Predictions of a model fitted to DFT for known or invented materials:

titanium silicon oxide glass (Ti0.55Si0.45O2) by ML-r2SCAN+rVV10 (remark: a learned potential made the glass) -> ΔE_form -3.12 eV per atom
glassy Cu-W-B (16 at.% W and 10 at.% B, balance Cu) by ML-DFT-r2SCAN (remark: a learned potential made the glass) -> ΔE_form 0.22 eV per atom